Q: What does ML-r2SCAN meta-GGA give for Co₃₈Mo₃₃Zr₂₉ metallic glass (remark: a learned potential made the glass)?
A: The formation energy is 0.09 eV atom⁻¹.

Q: What does ML-r²SCAN+rVV10 give for amorphous 53ZrO₂·34TiO₂·13HfO₂ (remark: a learned potential made the glass)?
A: The formation energy is -3.56 eV atom⁻¹.